Properties predicted by machine learning for materials that may not exist (not calculations):

Q: What does ML-r2SCAN+rVV10 give for a neutral La vacancy in LaRhTe (space group F-43m) (La-rich)?
A: The formation energy E_f is 4.31 eV.

Q: What does ML-r²SCAN give for the neutral Bi vacancy (V(Bi)) in BiPd6Tm (space group No. 123) (bismuth-rich environment)?
A: The formation energy E_f is 2.27 eV.

Task: estimate the ML-r2SCAN+rVV10 result for the neutral Se vacancy (V(Se)) in bismuth triselenide (space group No. 166) (selenium-rich environment).
Answer: formation energy E_f 1.90 eV

Task: estimate the ML-r²SCAN result for the neutral Ce vacancy (V(Ce)) in CeCoO3 (space group No. 62) (cerium-rich environment).
Answer: formation energy E_f 11.40 eV

Q: What does ML-r2SCAN+rVV10 give for the neutral O vacancy (V(O)) in W2CuDyO8 (space group No. 2) (oxygen-rich environment)?
A: The formation energy E_f is 4.86 eV.

Task: estimate the ML-r²SCAN result for the neutral Mg vacancy (V(Mg)) in PtMg6 (space group No. 63) (magnesium-rich environment).
Answer: formation energy E_f 0.94 eV

Task: estimate the ML-r²SCAN result for a neutral O vacancy in Mn13Nd3Al8Ta8O48 (space group F-43m) (O-rich).
Answer: formation energy E_f 5.59 eV

Task: estimate the ML-r²SCAN result for a neutral O vacancy in LiScO2 (space group R-3m) (O-rich).
Answer: formation energy E_f 7.25 eV

Q: What does ML-r2SCAN+rVV10 give for the neutral Zn vacancy (V(Zn)) in Zn5Cu5Ba2 (space group No. 38) (zinc-rich environment)?
A: The formation energy E_f is 0.95 eV.

Q: What does ML-r²SCAN give for a neutral Si vacancy in PtSi4AgIn2 (space group P4/mmm) (Si-rich)?
A: The formation energy E_f is 0.13 eV.

Q: What does ML-r2SCAN+rVV10 give for a neutral In vacancy in Au2In3 (space group P63/mmc) (In-rich)?
A: The formation energy E_f is 1.09 eV.

Q: What does ML-r²SCAN give for the neutral O vacancy (V(O)) in Zr5Hf5N8O8 (space group No. 2) (oxygen-rich environment)?
A: The formation energy E_f is 6.04 eV.